ML estimates for known or invented materials (not simulated directly).

With ML-DFT (r2SCAN), we obtain for La₂Pd₃CuSi₄ (P-4m2, tetragonal) a highest plasma frequency of 5.30 eV.
With ML-DFT (r2SCAN), we obtain for Ti2CoPt (Pmm2) a highest plasma frequency of 3.50 eV.
With ML-DFT (r2SCAN), we obtain for TaCr₂C (Cmcm, orthorhombic) a highest plasma frequency of 4.02 eV.
Calculations on V5AsGe2 (P-4m2) with ML-DFT (r2SCAN) yield a highest plasma frequency of 2.89 eV.
With ML-r2SCAN+rVV10, we obtain for HfTaB₂ (Amm2, orthorhombic) a highest plasma frequency of 6.92 eV.
With ML-DFT (r2SCAN), we obtain for Zn₂GaCu₇Ir₁₀ (P6₃mc, hexagonal) a highest plasma frequency of 4.58 eV.
With ML-DFT (r2SCAN), we obtain for Dy₃Mn₃Ga₂Si (P-62m, hexagonal) a highest plasma frequency of 2.54 eV.
With ML-DFT (r2SCAN), we obtain for ZrTiMnZn (P4mm, tetragonal) a highest plasma frequency of 4.29 eV.
Calculations on Zn₂CoAuC (P4/mmm, tetragonal) with ML-DFT (r2SCAN) yield a highest plasma frequency of 3.57 eV.
With ML-DFT (r2SCAN), we obtain for Ti₅Nb₂Sb₂ (Cmce, orthorhombic) a highest plasma frequency of 1.76 eV.
Calculations on PdCu₅Ga₂ (Pbam, orthorhombic) with ML-DFT (r2SCAN) yield a highest plasma frequency of 7.00 eV.
With ML-DFT (r2SCAN), we obtain for Sc₂ZnPt₉ (P4/mmm, tetragonal) a highest plasma frequency of 4.94 eV.
With ML-DFT (r2SCAN), we obtain for AgPt7Si2 (I4/mmm) a highest plasma frequency of 4.85 eV.
Calculations on WRh₇ (P-6m2, hexagonal) with ML-DFT (r2SCAN) yield a highest plasma frequency of 5.57 eV.
Calculations on DyTaGe (I4/mmm, tetragonal) with ML-DFT (r2SCAN) yield a highest plasma frequency of 3.84 eV.
With ML-r2SCAN+rVV10, we obtain for AsSn₂Hf₃ (I4/mmm, tetragonal) a highest plasma frequency of 4.26 eV.